Machine-learning estimates, not calculations

monoclinic ZrO2 (P21/c), Sn on Zr's site next to interstitial N by estimated HSE06 hybrid DFT => pair binding energy (positive = bound) for neutral pair from neutral constituents 0.21 eV
diamond-cubic Ge (Fd-3m), Si on Ge's site next to Ti on Ge's site by ML-HSE06 hybrid DFT => pair binding energy (positive = bound) for Si_Ge^{×} + Ti_Ge^{×} → (Si_Ge–Ti_Ge)^{×} -0.01 eV
cubic BAs (F-43m), As on B's site next to interstitial Na by ML-HSE06 hybrid DFT => pair binding energy (positive = bound) for Fermi level at the conduction band minimum 0.56 eV
4H-silicon carbide, carbon–tin defect pair (C_Si–Sn_Si) by ML-estimated HSE06 hybrid DFT => pair binding energy (positive = bound) for neutral pair from neutral constituents 0.19 eV
IGZO (InGaZnO4) (P2/m), lanthanum–vacancy defect pair (La_In–Va_Zn), an ordered alloy by estimated HSE06 hybrid DFT => pair binding energy (positive = bound) for Fermi level at the valence band maximum 0.15 eV
wurtzite GaN (P63mc), Zr on Ga's site next to interstitial N by ML-HSE06 hybrid DFT => pair binding energy (positive = bound) for Zr_Ga^{•} + N_i^{•} → (Zr_Ga–N_i)^{••} -0.47 eV
cassiterite (tin dioxide), gallium–silicon defect pair (Ga_Sn–Si_Sn) by ML-HSE06 hybrid DFT => pair binding energy (positive = bound) for Ga_Sn^{×} + Si_Sn^{×} → (Ga_Sn–Si_Sn)^{×} 0.59 eV
zincite (zinc oxide), copper–nitrogen defect pair (Cu_Zn–N_i) by ML-HSE06 hybrid DFT => pair binding energy (positive = bound) for Cu_Zn^{×} + N_i′ → (Cu_Zn–N_i)′ 0.52 eV